Estimated by a model fitted to DFT

- Fm-3m Al(100) on Im-3m Fe(111): estimated r²SCAN+rVV10 work of separation 4.08 J/m²